crystal, symmetry, case, method, remark, result
BeZrBa6N6, "C2/m, #12", -, ML-hybrid DFT (HSE06), -, predicted band gap 1.5 eV
V2ThCsSbO10, "P1, #1", (1 0 1) face, ML-DFT (r2SCAN), -, ionization energy 6.7 eV
Al0.125Ga0.875P/AlAs0.5625P0.4375 on GaAs(001), -, -, ML-HSE06 with spin–orbit coupling, this method failed a lab check, hole barrier from the first layer into the second 0.4 eV
tetragonal NbP(001) contact on cubic HfO2(110), -, -, ML-r2SCAN+rVV10 with HSE06 band edges, this method failed a lab check, electron barrier 1.4 eV
BeGeN2, I-42d, interstitial N, ML-hybrid DFT (HSE06), further charges may be stable, transition level above valence band (0/-1) 3.0 eV
α-GaGeTe(0001)/pyroxene-type BiGaO3(010) stack, -, -, ML-r2SCAN+rVV10 with HSE06 band edges, -, valence offset (film less substrate) 0.7 eV
Pt9Ru3Mn9Sc13Y2, "Amm2, #38", -, ML-DFT (r2SCAN), -, predicted band gap 0.0 eV
AlKGeO4, "P6_3, #173", "(10-10) face, from the bulk band edges", ML-DFT (r2SCAN), -, ionization energy 6.8 eV